Estimates for ideal, clean interfaces

Calculations on a film of HoTe(100) [Fm-3m] on TaMoN(001) [P4/nmm] with surrogate r2SCAN+rVV10 yield a work of separation per unit area of 1.36 J/m^2.

With surrogate r2SCAN+rVV10, we obtain for Pm-3m Cu3Au(100) on C2/m Hf2Te(001) a work of separation per unit area of 1.85 J/m^2.

Calculations on Pnma PtGe(011) on P-421c Pd4Se(110) with surrogate r2SCAN+rVV10 yield a work of separation per unit area of 3.01 J/m^2.

With surrogate r2SCAN+rVV10, we obtain for Cmcm BaPd(010) on Pmmn Cu3Sn(001) a work of separation per unit area of 1.24 J/m^2.

With surrogate r2SCAN+rVV10, we obtain for a film of Ni₂Ge(100) [Pnma] on La₂O₃(01-11) [P-3m1] (remark: this method failed a lab check: work of separation) a work of separation per unit area of 1.3 J/m^2.

With surrogate r2SCAN+rVV10, we obtain for P4/nmm LaOF(101) on R-3m KTbS2(0001) a work of separation per unit area of 0.34 J/m^2.

With surrogate r2SCAN+rVV10, we obtain for a film of Na(111) [Im-3m] on CsF(100) [Fm-3m] (remark: this method failed a lab check: work of separation) a work of separation per unit area of 0.32 J/m^2.

With surrogate r2SCAN+rVV10, we obtain for a film of Cu₂SnTe₃(010) [Imm2] on BaF₂(110) [Fm-3m] (remark: this method failed a lab check: work of separation) a work of separation per unit area of 0.42 J/m^2.

Calculations on a film of ZrSi₂(010) [Cmcm] on Nb₃Si₂(110) [P4/mbm] with surrogate r2SCAN+rVV10 yield a work of separation per unit area of 4.19 J/m^2.

Calculations on Pnnm CuSe2(101) on Pnma BaCeO3(010) with surrogate r2SCAN+rVV10 (remark: this method failed a lab check: work of separation) yield a work of separation per unit area of 0.79 J/m^2.

With surrogate r2SCAN+rVV10, we obtain for a film of Co₂FeSi(110) [Fm-3m] on CaAg(001) [Cmcm] a work of separation per unit area of 2.36 J/m^2.

With surrogate r2SCAN+rVV10, we obtain for a film of Lu(0001) [P6₃/mmc] on BaSiO₃(001) [P2₁2₁2₁] (remark: this method failed a lab check: work of separation) a work of separation per unit area of 1.18 J/m^2.